According to ML-DFT-r2SCAN, Ga in Ag at 900 K has a grain boundary segregation free energy of -0.20 eV.
At the ML-DFT-r2SCAN level, O in Pt at 900 K shows a grain boundary segregation free energy of -0.46 eV.
At the ML-DFT-r2SCAN level, the Cu(Fe) alloy at 700 K shows a grain boundary segregation free energy of -0.14 eV.
At the ML-DFT-r2SCAN level, the Pd(Zn) alloy at 650 K shows a grain boundary segregation free energy of -0.11 eV.
According to ML-DFT-r2SCAN, the Cu(As) alloy at 700 K has a grain boundary segregation free energy of -0.59 eV.
At the ML-DFT-r2SCAN level, the Ti(Ru) alloy at 400 K shows a grain boundary segregation free energy of -0.53 eV.
At the ML-DFT-r2SCAN level, the Ti(P) alloy at 850 K shows a grain boundary segregation free energy of -0.66 eV.
At the ML-DFT-r2SCAN level, the Ni(F) alloy at 800 K shows a grain boundary segregation free energy of -1.42 eV.